Machine-learning estimates, not calculations

formula & method & remark & work of separation [J/m²] \\
\hline
SrZnF$_{4}$(001) (I4$_{1}$/a)/Sb$_{2}$S$_{3}$(100) (Pnma) interface & ML-predicted r2SCAN+rVV10 & - & 0.28 \\
Pm-3m Ti3AlC(111) on P42/mnm TaO2(100) & ML-predicted r2SCAN+rVV10 & - & 3.54 \\
Pd$_{7}$Se$_{4}$(100) (P2$_{1}$2$_{1}$2)/Fe$_{2}$B(001) (I4/mcm) interface & ML-predicted r2SCAN+rVV10 & - & 2.88 \\
Cu$_{3}$Al(100) (Pmmn)/HfTe$_{2}$(0001) (P$\bar{3}$m1) interface & ML-predicted r2SCAN+rVV10 & - & 0.76 \\
P63/mmc PtSb(10-10) on Pm-3m SrTiO3(100) & ML-predicted r2SCAN+rVV10 & this method failed a lab check: work of separation & 0.52 \\
TbHg(111) (Pm$\bar{3}$m)/NbRh$_{3}$(100) (Pm$\bar{3}$m) interface & ML-predicted r2SCAN+rVV10 & - & 3.62 \\
F-43m ThNiSn(110) on I-42d ZnSiAs2(110) & ML-predicted r2SCAN+rVV10 & - & 1.68 \\
Zr(0001) (P6$_{3}$/mmc)/NbB$_{2}$(0001) (P6/mmm) interface & ML-predicted r2SCAN+rVV10 & - & 7.63 \\
Ti$_{3}$Al(0001) (P6$_{3}$/mmc)/NbTe$_{2}$(20$\bar{1}$) (C2/m) interface & ML-predicted r2SCAN+rVV10 & - & 1.82 \\
Cs(100) (Im$\bar{3}$m)/LaSe(100) (Fm$\bar{3}$m) interface & ML-predicted r2SCAN+rVV10 & - & 0.27 \\
Pm-3m LuPd(100) on Pm-3m LaZn(100) & ML-predicted r2SCAN+rVV10 & - & 2.63 \\
Fm-3m Co2FeAl(110) on P-3m1 Ag2F(10-10) & ML-predicted r2SCAN+rVV10 & - & 2.09 \\
ZnO(11$\bar{2}$0) (P6$_{3}$mc)/CuCl(100) (F$\bar{4}$3m) interface & ML-predicted r2SCAN+rVV10 & - & 1.06 \\
film of Cr(110) on B-ended YB$_{2}$(0001) (aluminium diboride structure) & ML-predicted r2SCAN+rVV10 & this method has passed no lab check, and failed one on pairs that react & 6.17 \\
HfB$_{12}$(100) (Fm$\bar{3}$m)/RbAgO(110) (I4/mmm) interface & ML-predicted r2SCAN+rVV10 & this method failed a lab check: work of separation & 0.84 \\
Ti$_{3}$AlC$_{2}$(0001) (P6$_{3}$/mmc)/YbSi$_{2}$(11$\bar{2}$0) (P6/mmm) interface & ML-predicted r2SCAN+rVV10 & - & 3.15 \\
Cu(111) (Fm$\bar{3}$m)/GaSe(0001) (P6$_{3}$/mmc) interface & ML-predicted r2SCAN+rVV10 & this method failed a lab check: work of separation & 0.59 \\
Ti$_{2}$O(0001) (P$\bar{3}$m1)/HoTe(100) (Fm$\bar{3}$m) interface & ML-predicted r2SCAN+rVV10 & - & 2.31 \\
Nb$_{2}$Se(001) (C2/m)/La(111) (Fm$\bar{3}$m) interface & ML-predicted r2SCAN+rVV10 & - & 1.84 \\
P4/mbm YB4(100) on P-3m1 Ag2F(10-10) & ML-predicted r2SCAN+rVV10 & - & 2.39 \\
I4/mmm Gd2BiO2(001) on Pm-3m YMg(111) & ML-predicted r2SCAN+rVV10 & - & 2.68 \\
Ta(110) (Im$\bar{3}$m)/TaTe$_{4}$(100) (P4/mcc) interface & ML-predicted r2SCAN+rVV10 & - & 2.1 \\
TiTc(110) (Pm$\bar{3}$m)/NiAs(10$\bar{1}$0) (P6$_{3}$/mmc) interface & ML-predicted r2SCAN+rVV10 & - & 3.26 \\
ZrH$_{2}$(101) (I4/mmm)/RbBr(100) (Fm$\bar{3}$m) interface & ML-predicted r2SCAN+rVV10 & this method failed a lab check: work of separation & 0.27 \\
FePt(101) (P4/mmm)/TaSi$_{2}$(10$\bar{1}$0) (P6$_{4}$22) interface & ML-predicted r2SCAN+rVV10 & - & 3.54 \\
Pm-3m Ba3SnO(110) on Pnma Ca3SiO(100) & ML-predicted r2SCAN+rVV10 & this method failed a lab check: work of separation & 0.8 \\
4H SiC(10$\bar{1}$0)/Na$_{2}$Te(111) (Fm$\bar{3}$m) interface & ML-predicted r2SCAN+rVV10 & - & 0.79 \\
Hf$_{3}$Si$_{2}$(110) (P4/mbm)/Nb$_{2}$Se(001) (C2/m) interface & ML-predicted r2SCAN+rVV10 & - & 2.54 \\
Pm-3m FeNi3(100) on P42/mnm GeO2(100) & ML-predicted r2SCAN+rVV10 & this method failed a lab check: work of separation & 1.97 \\
TiSi$_{2}$(001) (Cmcm)/TaC(100) (Fm$\bar{3}$m) interface & ML-predicted r2SCAN+rVV10 & - & 1.94 \\
P63/mmc Zr(0001) on P6/mmm LaGa2(0001) & ML-predicted r2SCAN+rVV10 & - & 3.31 \\
PrH$_{2}$(110) (Fm$\bar{3}$m)/SrNbO$_{3}$(100) (Pnma) interface & ML-predicted r2SCAN+rVV10 & - & 2.06 \\